Surrogate-model predictions

compound	method	remark	ideal work of separation (W_sep) [J m⁻²]
Pm3̄m RuAl (100)/Pnma MoO₃ (100) interface	ML-estimated r²SCAN+rVV10	this method failed a lab check: work of separation	2.05
Fm3̄m NbN (100)/Pm3̄m Ca₃BiN (100) interface	ML-estimated r²SCAN+rVV10	this method failed a lab check: work of separation	1.15
Pm3̄m PdCu₃ (110)/Pnma BaI₂ (100) interface	ML-estimated r²SCAN+rVV10	this method failed a lab check: work of separation	0.81
Im3̄m W (100)/C2/m NbTe₂ (201̄) interface	ML-estimated r²SCAN+rVV10	-	2.37